# Approximate values from a learned model for real and hypothetical materials (not calculations)

Calculations on inverse Heusler Mn2NiSn with ML-DFT (r2SCAN) yield a log moment slope with log volume of 0.6.

Calculations on AgSb3S5 (P4/mmm) with ML-r2SCAN+rVV10 shifted to the HSE06 gap yield a direct absorption at 589 nm of 31 per μm.

With ML-DFT (r2SCAN), we obtain for KGaO2 (Ima2) a largest shear d of 20 pC/N.

Calculations on KPr5Si6 (P21) with ML-DFT (r2SCAN) yield a resistivity times mean free path of 52 ×10⁻¹⁶ Ω m².

With ML-DFT (r2SCAN), we obtain for In3Pt4Ga4 (Immm) a plasmonic quality −ε1/ε2 at 633 nm of 0.5.

With ML-r2SCAN+U shifted to the HSE06 gap, we obtain for LaMnAsO6 (P312) a refractive index at 589 nm (along c) of 2.1.

With ML-hybrid DFT (HSE06), we obtain for Ho on Sr's site in Ba4SrO5 (I4/m) (remark: further charges may be stable; 4f levels left out) a transition level below conduction band (+1/0) of 0.0 eV.

Calculations on Fe2CoEu (P4mm) with ML-DFT (r2SCAN) yield a permittivity at 633 nm (ε2) of 19.